Estimated by a model fitted to DFT

film of tetragonal ZrO2 (101) on RbN3 (100)
functional: surrogate r²SCAN+rVV10
work of separation: 0.7 J/m^2

film of Sr2Ru3O10 (100) on Sn (110)
functional: surrogate r²SCAN+rVV10
work of separation: 1.5 J/m^2